## Cu2GeS3(010)/CaCN2(11-20) interface
ML-r2SCAN+rVV10 results
smallest cross-interface atomic separation: 1.94 angstrom